Surrogate-model predictions

Within estimated r²SCAN+rVV10, the Fd-3m LuRh2(110)/Cmcm CaTi2O4(001) interface is found to have a work of separation of 2.13 J/m².

Fm-3m NbN(100) on I4/m Ti5Te4(100) was studied in estimated r²SCAN+rVV10, where its work of separation equals 0.62 J/m².

Within estimated r²SCAN+rVV10, the I4/mmm TiGa3(112)/P6/mmm VB2(10-12) interface is found to have a work of separation of 3.54 J/m².

Within estimated r²SCAN+rVV10, P-421c Pd4S(100) on Pnma Ba3GeO(010) (remark: this method failed a lab check: work of separation) is found to have a work of separation of 1.76 J/m².

Within estimated r²SCAN+rVV10, the P-3m1 MgO2H2(0001)/P2_1 Te2O5(100) interface is found to have a work of separation of 0.49 J/m².

the C2/c Pd5B2(201)/Pnma Ru4Si3(010) interface was studied in estimated r²SCAN+rVV10, where its work of separation equals 3.56 J/m².

the Fd-3m HfW2(110)/I4_1/amd TiO2(101) interface was studied in estimated r²SCAN+rVV10 (remark: this method failed a lab check: work of separation), where its work of separation equals 2.37 J/m².

the P-3m1 Ni2In3(01-11)/P6_3/mmc Mg(0001) interface was studied in estimated r²SCAN+rVV10, where its work of separation equals 1.55 J/m².

Within estimated r²SCAN+rVV10, the Fm-3m VN(100)/P6/mmm NbB2(10-11) interface is found to have a work of separation of 1.94 J/m².

Within estimated r²SCAN+rVV10, the Fm-3m SrF2(111)/Fm-3m GeTe(100) interface is found to have a work of separation of 0.23 J/m².

the Pm-3m BaSnO3(110)/P2_1/m TiS3(001) interface was studied in estimated r²SCAN+rVV10, where its work of separation equals 0.42 J/m².

Fd-3m HfMo2(100) on Pm-3m Ni3Si(100) was studied in estimated r²SCAN+rVV10, where its work of separation equals 5.09 J/m².